Surrogate-model predictions for real and hypothetical materials (not simulated directly):

compound & theory & remark & formation energy [eV/atom] \\
\hline
Ge$_8$As$_{16}$Se$_{76}$ glass (at.%) & ML-r2SCAN+D3 & a learned potential made the glass & -0.03 \\